Properties predicted by machine learning for materials that may not exist

Task: estimate the ML-DFT-r2SCAN result for PbSc<sub>3</sub>Te<sub>6</sub> (lead scandium telluride) (#12).
Answer: estimated band gap E<sub>g</sub> 0.00 eV

Q: What does ML-DFT-r2SCAN give for Y7Ga3N2 (Cmmm)?
A: The bulk modulus B is 83 GPa.

Task: estimate the ML-HSE06+SOC result for the interface of Al<sub>0.9375</sub>In<sub>0.0625</sub>Sb with In<sub>0.25</sub>Ga<sub>0.75</sub>As grown on GaAs(001) (remark: this method failed a lab check).
Answer: valence band offset E<sub>v</sub>(Al<sub>0.9375</sub>In<sub>0.0625</sub>Sb) − E<sub>v</sub>(In<sub>0.25</sub>Ga<sub>0.75</sub>As) 0.68 eV

Task: estimate the ML-HSE06+SOC result for ZnSe0.8125Te0.1875/Si0.6875Ge0.3125 on Ge(110) (remark: this method failed a lab check).
Answer: conduction band offset E<sub>c</sub>(Si<sub>0.6875</sub>Ge<sub>0.3125</sub>) − E<sub>c</sub>(ZnSe<sub>0.8125</sub>Te<sub>0.1875</sub>) -0.30 eV

Task: estimate the ML-r²SCAN+rVV10 result for amorphous S<sub>0.46</sub>Sb<sub>0.28</sub>Te<sub>0.26</sub> (remark: a learned potential made the glass).
Answer: mass density (ρ) 4.58 g/cm³

Q: What does ML-DFT-r2SCAN give for NbAl3 on AlP(001)?
A: The interface energy per unit area is 1.34 J/m^2.

Q: What does ML-DFT-r2SCAN give for Cs<sub>2</sub>AuNbS<sub>4</sub> (cesium gold niobium sulfide) (#70)?
A: The m<sub>e</sub>* is 2.65 mₑ.

Task: estimate the ML-r²SCAN+rVV10 result for Rb2SiSb2 (Ibam).
Answer: m<sub>h</sub>* 0.74 mₑ

Q: What does ML-DFT-r2SCAN give for CsK<sub>2</sub>CdH<sub>5</sub> (cesium potassium cadmium hydride) (#140)?
A: The low-frequency dielectric constant is 8.3.

Q: What does ML-DFT-r2SCAN give for the (100) facet of Sr<sub>5</sub>Zn<sub>2</sub>GeAs<sub>6</sub> (#84)?
A: The ionization potential (IP) is 3.29 eV.

Task: estimate the ML-r²SCAN+rVV10 result for Rb<sub>3</sub>Ac<sub>4</sub>La<sub>2</sub>Al<sub>3</sub>S<sub>15</sub> (#14).
Answer: m<sub>h</sub>* 2.53 mₑ

Task: estimate the ML-r²SCAN+rVV10 with HSE06 band edges result for I4/mmm ZrH2(101) on I4/mmm Ba2ZrS4(001) (remark: this method failed a lab check).
Answer: n-type Schottky barrier -0.83 eV